ML-r2SCAN gives Co3Ge (space group P63/mmc) a permittivity at 633 nm (ε1) of -7.0. ML-r2SCAN gives Y2Au4AsAl3 (space group P-4m2) a permittivity at 633 nm (ε1) of -3.0. ML-r2SCAN predicts that SrMgPd2 (space group Fm-3m) has a permittivity at 633 nm (ε1) of -7.8. ML-r2SCAN predicts that PdNiZn (space group Imma) has a permittivity at 633 nm (ε1) of -7.8. ML-r2SCAN gives Ca2Pd6InSb (space group R3m) a permittivity at 633 nm (ε1) of -4.0. ML-r2SCAN predicts that Ir3Ag2Ge3 (space group Cmcm) has a permittivity at 633 nm (ε1) of 2.6. ML-r2SCAN predicts that ScVPd2 (space group P4/mmm) has a permittivity at 633 nm (ε1) of -4.0. ML-r2SCAN predicts that La2AlGa3 (space group Fmmm) has a permittivity at 633 nm (ε1) of 4.4.